Surrogate-model predictions

ML-predicted HSE06 gives the Ag$_{Si}$-V$_{N}$ associate in sinoite (disilicon dinitride oxide) (remark: shallow levels aren't counted) a transition level above valence band (-1/-2) of 2.82 eV. ML-estimated HSE06 gives interstitial Cu next to interstitial Na in monoclinic HfO2 [P21/c] a binding energy (positive if they attract) (Cu_i(+2) + Na_i(+1) → Cu_i–Na_i(+3)) of -0.29 eV. estimated HSE06 predicts that diffusion of interstitial Nb in θ-aluminum oxide [C2/m] (q=+2) has a migration barrier of 1.42 eV. estimated HSE06 gives the Mg$_{La}$-P$_{O}$ associate in hexagonal lanthana [P$\bar{3}$m1] a binding energy (positive if they attract) (Fermi level at the conduction band's bottom) of 0.46 eV. ML-predicted r2SCAN predicts that diffusion of interstitial K in zinc-blende boron nitride [F$\bar{4}$3m] (q=+1) has a migration barrier of 1.86 eV. ML-predicted HSE06 gives the V$_{Se}$-C$_{i}$ associate in 2H-tungsten diselenide (remark: shallow levels aren't counted) a transition level above valence band (+1/0) of 0.75 eV. estimated HSE06 predicts that the Be$_{Zr}$-V$_{Hf}$ associate in HfZrO$_4$ (HZO) [Pc] (ordered arrangement of the alloy atoms) has a binding energy (positive if they attract) (Fermi level at the conduction band's bottom) of -0.61 eV. surrogate r2SCAN predicts that the Se–vacancy pair moving on the O sublattice in bixbyite scandia [Ia$\bar{3}$] (q=+2) has a migration barrier of 2.18 eV. surrogate HSE06 predicts that the Al$_{Si}$-Hf$_{C}$ associate in 4H-silicon carbide [P6$_3$mc] has a binding energy (positive if they attract) (Al_Si(-1) + Hf_C(+2) → Al_Si–Hf_C(+1)) of 1.45 eV. surrogate HSE06 gives the Cl$_{O}$-Li$_{i}$ associate in MgO (magnesia) a binding energy (positive if they attract) (between neutral defects) of -0.01 eV. ML-predicted HSE06 predicts that the La$_{Cd}$-Cu$_{i}$ associate in CdTe (cadmium telluride) has a binding energy (positive if they attract) (Fermi level at mid-gap) of -0.2 eV. estimated HSE06 gives the Y$_{Be}$-Cr$_{i}$ associate in wurtzite beryllia a binding energy (positive if they attract) (Fermi level at the conduction band's bottom) of 1.17 eV. ML-HSE06 gives diffusion of interstitial C in rutile germania [P4$_2$/mnm] (q=-2) a migration barrier of 1.72 eV. ML-r2SCAN predicts that diffusion of interstitial Zr in β-silicon nitride [P6$_3$/m] (q=+4) has a migration barrier of 0.66 eV. ML-r2SCAN predicts that C migration by the interstitial mechanism in ZrSiO4 [I41/amd] (zircon-type, charge 0) has a migration barrier of 1.69 eV. surrogate HSE06 gives the Cl$_{O}$-Re$_{Ga}$ associate in beta-gallium(III) oxide [C2/m] (remark: shallow levels aren't counted) a transition level above valence band (+3/+2) of 2 eV. surrogate HSE06 predicts that a vacancy of Si next to interstitial Na in α-quartz SiO2 [P3221] has a binding energy (positive if they attract) (Fermi level at the valence band's top) of 0.27 eV. surrogate HSE06 predicts that the Cu$_{i}$-Ge$_{i}$ associate in Ge (germanium) (remark: shallow levels aren't counted) has a transition level above valence band (+1/0) of 0.69 eV. ML-predicted HSE06 gives the Co$_{i}$-Co$_{i}$ associate in Si (silicon) (remark: shallow levels aren't counted) a transition level above valence band (+2/+1) of 0.64 eV. ML-predicted HSE06 predicts that Co migration by the interstitial mechanism in TiO2 [P42/mnm] (rutile, charge +2) has a migration barrier of 1.15 eV. surrogate HSE06 gives the C$_{N}$-Ca$_{Ga}$ associate in GaN (gallium(III) nitride) a binding energy (positive if they attract) (C_N(0) + Ca_Ga(0) → C_N–Ca_Ga(0)) of 0.76 eV. estimated HSE06 predicts that P on Ga's site next to S on As's site in zinc-blende GaAs [F-43m] has a binding energy (positive if they attract) (P_Ga(0) + S_As(+1) → P_Ga–S_As(+1)) of 0.84 eV. ML-HSE06 gives the Ga$_{Zn}$-Si$_{O}$ associate in ZnO (zinc(II) oxide) (remark: shallow levels aren't counted) a transition level above valence band (+3/+1) of 0.38 eV. estimated HSE06 predicts that the Ba$_{Zr}$-Ta$_{Zr}$ associate in m-zirconium dioxide (remark: shallow levels aren't counted) has a transition level above valence band (+2/+1) of 0.54 eV.